Estimates, from a fitted model

For each compound: ML-estimated static dielectric constant; ML-estimated formation enthalpy [eV/atom]; ML-estimated thermal conductivity κ [W/(cm K)]
Eu₄F₆O: 10.0 -3.9 0.0192
Ba6Os2SeN6: 17.3 -0.9 0.0141
Hf₀.₅Ti₀.₅PbO₃: 383 -2.6 0.0183
ZnZrS₃: 22.3 -1.5 0.0184
Hf₀.₀₇₅Zr₀.₂₅Ti₀.₂₅Pd₀.₁₇₅Sn₀.₂₅O₂: 28.8 -2.6 0.0276
AgNb0.77O3Ta0.23 (Pbcm): 230 -2.1 0.0118
Bi₀.₃₄Y₀.₆₆VO₄: 21.1 -2.7 0.0251
Si2P2PtSe3: 13.6 -0.48 0.0421